Estimates for ideal, clean interfaces

* R-3c Zr3O(0001) on P-31c Ti3O(0001): estimated r²SCAN+rVV10 interfacial work of separation 4.12 J/m2
* FeNi(001) covered by YPd3(111): estimated r²SCAN+rVV10 interfacial work of separation 3.21 J/m2
* CuInS2(101) covered by CaCl2(100): estimated r²SCAN+rVV10 interfacial work of separation 0.51 J/m2
* Ga2Se3(010) covered by Ba2TiO4(10-1): estimated r²SCAN+rVV10 interfacial work of separation 1.22 J/m2
* CoPt(100) covered by ZrPtGe(101): estimated r²SCAN+rVV10 interfacial work of separation 4.35 J/m2
* BiPO4(10-10) covered by NbAu2(10-11): estimated r²SCAN+rVV10 (remark: this method failed a lab check: work of separation) interfacial work of separation 1.26 J/m2
* CoSi(111) covered by β-MoTe2(001): estimated r²SCAN+rVV10 interfacial work of separation 1.92 J/m2
* Bi2GeTe4(0001) covered by FeNi3(111): estimated r²SCAN+rVV10 (remark: this method failed a lab check: work of separation) interfacial work of separation 1.47 J/m2